| Crystal | Space group | Theory | Result |
|---|---|---|---|
| NaHSi3O2 | P21/c | ML-HSE06 | birefringence 0.34 |
| Sr3In6Cu6Ag25 | P-3 | ML-r2SCAN | resistivity times mean free path along worst axis 21 ×10⁻¹⁶ Ω m² |